Estimates from a network trained on simulations for real and hypothetical materials (not simulated directly):

Calculations on the junction between β-Ga<sub>2</sub>O<sub>3</sub> and β-ScGaO<sub>3</sub>, (010) orientation, at the in-plane lattice constant of β-Al<sub>0.75</sub>In<sub>0.5</sub>Ga<sub>0.75</sub>O<sub>3</sub> with an ML model of a dielectric-dependent hybrid+SOC (remark: this method failed a lab check) yield a conduction-band offset (β-ScGaO<sub>3</sub> minus β-Ga<sub>2</sub>O<sub>3</sub>) of 1.12 eV.

Calculations on a-AsTeSe (atomic ratio As:Te:Se = 33:62:5) with ML-DFT-HSE06 (remark: a learned potential made the glass) yield an estimated band gap excluding tail states of 1.32 eV.

Calculations on Ni on Zn's site in ZnHfO3 (space group P21) with ML-DFT-HSE06 (remark: further charges may be stable) yield a charge-state transition level (+/0) referenced to the VBM of 1.00 eV.

Calculations on La<sub>4</sub>MgIn<sub>12</sub> (space group Im-3m) with ML-DFT-r2SCAN yield a plasma energy of 3.67 eV.

With ML-r2SCAN+rVV10, we obtain for a-SbTeS (atomic ratio Sb:Te:S = 3:55:42) (remark: a learned potential made the glass) a tensile modulus of 17.2 GPa.

With ML-DFT-HSE06, we obtain for BiGeAsO6 (space group P312) an estimated band gap of 3.89 eV.

Calculations on a-Si<sub>27.9</sub>Sc<sub>6.5</sub>O<sub>65.6</sub> with ML-DFT-HSE06 (remark: a learned potential made the glass) yield an estimated bandgap with tail states of 5.79 eV.

Calculations on AlGaN<sub>2</sub> (010) [wurtzite (10-10)] with a NbRu (101) overlayer with ML-r2SCAN+rVV10 with HSE06 band edges (remark: this method failed a lab check) yield a Schottky barrier Φ<sub>n</sub> of 1.85 eV.

With ML-r2SCAN+rVV10, we obtain for Zr (0001) in contact with BP (110) (zinc blende type) (remark: this method failed a lab check) an ideal work of separation of 3.61 J/m2.

With ML-DFT-r2SCAN, we obtain for Zr<sub>2</sub>CoSi<sub>2</sub> (space group C2/m) a B<sub>0</sub> of 161 GPa.

Calculations on ErCoSbO (space group P4/nmm) with ML-DFT-r2SCAN (remark: without LO-TO splitting) yield an ω<sub>max</sub>(Γ) of 475 cm^-1.

Calculations on the junction between Cd<sub>0.5</sub>Mg<sub>0.5</sub>Te and Hg<sub>0.5</sub>Cd<sub>0.5</sub>Te, (001) orientation, at the in-plane lattice constant of CdTe with ML-HSE06+SOC (remark: this method failed a lab check) yield a valence-band offset (Cd<sub>0.5</sub>Mg<sub>0.5</sub>Te minus Hg<sub>0.5</sub>Cd<sub>0.5</sub>Te) of -0.56 eV.

Calculations on Zr<sub>2</sub>Ni<sub>5</sub>SbAs<sub>3</sub>P<sub>2</sub> (space group Fmm2) with ML-r2SCAN+rVV10 yield a B<sub>0</sub> of 145 GPa.

With an ML model of a dielectric-dependent hybrid+SOC, we obtain for the junction between La<sub>0.5</sub>Y<sub>0.5</sub>ScO<sub>3</sub> and PbHfO<sub>3</sub>, (001) orientation, at the in-plane lattice constant of K<sub>0.5</sub>Ag<sub>0.5</sub>TaO<sub>3</sub> (remark: this method failed a lab check) a conduction-band offset (PbHfO<sub>3</sub> minus La<sub>0.5</sub>Y<sub>0.5</sub>ScO<sub>3</sub>) of -2.50 eV.

Calculations on a-Sc<sub>34</sub>Al<sub>6</sub>O<sub>60</sub> with ML-DFT-r2SCAN (remark: a learned potential made the glass) yield a formation energy per atom of -3.43 eV atom⁻¹.

With ML-DFT-r2SCAN, we obtain for a TiNi/SiGe (110) Schottky junction an interfacial energy of 0.03 J/m2.